Learned estimates of DFT results for materials that may not exist (not simulated directly):

tetragonal YAu4Al2 (I4/mmm) by ML-r2SCAN => resistivity times mean free path along worst axis 15.9 ×10⁻¹⁶ Ω m²
tetragonal Y3MgRu2 (P4/mmm) by ML-r2SCAN => resistivity times mean free path along worst axis 16.6 ×10⁻¹⁶ Ω m²
monoclinic La3Ag4Al7 (C2/m) by ML-r2SCAN => resistivity times mean free path along worst axis 35.6 ×10⁻¹⁶ Ω m²
Sc4MgRu (P4/mmm) by ML-r2SCAN => resistivity times mean free path along worst axis 54 ×10⁻¹⁶ Ω m²
orthorhombic Sr2Ni2Co (Immm) by ML-r2SCAN => resistivity times mean free path along worst axis 89 ×10⁻¹⁶ Ω m²
orthorhombic SrMgSn (Imm2) by ML-r2SCAN => resistivity times mean free path along worst axis 379 ×10⁻¹⁶ Ω m²
monoclinic Mo2Au3Pt4 (C2/m) by ML-r2SCAN => resistivity times mean free path along worst axis 27.8 ×10⁻¹⁶ Ω m²
tetragonal BaSi5Pd7Rh10 (I-4m2) by ML-r2SCAN => resistivity times mean free path along worst axis 28.6 ×10⁻¹⁶ Ω m²
tetragonal LaMg2RhO (I4mm) by ML-r2SCAN => resistivity times mean free path along worst axis 27.7 ×10⁻¹⁶ Ω m²
tetragonal Mg2Zr3Al3Zn2 (P4_2/mmc) by ML-r2SCAN => resistivity times mean free path along worst axis 34.6 ×10⁻¹⁶ Ω m²
Sc4Sb2SnAu (P2/m) by ML-r2SCAN => resistivity times mean free path along worst axis 33.5 ×10⁻¹⁶ Ω m²
Pd5Ni3 (Fmmm) by ML-r2SCAN => resistivity times mean free path along worst axis 9.2 ×10⁻¹⁶ Ω m²
MgGa2Zn (P63/mmc) by ML-r2SCAN => resistivity times mean free path along worst axis 12.4 ×10⁻¹⁶ Ω m²
Sc4IrCu3 (Pmm2) by ML-r2SCAN => resistivity times mean free path along worst axis 26.0 ×10⁻¹⁶ Ω m²
rhombohedral Fe3Cu3Si2 (R3m) by ML-r2SCAN => resistivity times mean free path along worst axis 19.9 ×10⁻¹⁶ Ω m²
Lu3Ir2Ge4 (C2/m) by ML-r2SCAN => resistivity times mean free path along worst axis 36.7 ×10⁻¹⁶ Ω m²
orthorhombic YU2O3 (Immm) by ML-r2SCAN => resistivity times mean free path along worst axis 63 ×10⁻¹⁶ Ω m²
trigonal YFe6Si6 (P3m1) by ML-r2SCAN => resistivity times mean free path along worst axis 59 ×10⁻¹⁶ Ω m²
Hf3PdAu2 (P4/mmm) by ML-r2SCAN => resistivity times mean free path along worst axis 14.1 ×10⁻¹⁶ Ω m²
Al3Zr4Au2 (P-1) by ML-r2SCAN => resistivity times mean free path along worst axis 30.5 ×10⁻¹⁶ Ω m²
CaLaAg (P-62m) by ML-r2SCAN => resistivity times mean free path along worst axis 29.2 ×10⁻¹⁶ Ω m²
tetragonal GaSnSe2 (I4/mcm) by ML-r²SCAN+rVV10 => resistivity times mean free path along worst axis 67 ×10⁻¹⁶ Ω m²
FeCoGeSi (P21) by ML-r2SCAN => resistivity times mean free path along worst axis 44.7 ×10⁻¹⁶ Ω m²
hexagonal BaLaZn (P-62m) by ML-r2SCAN => resistivity times mean free path along worst axis 38.0 ×10⁻¹⁶ Ω m²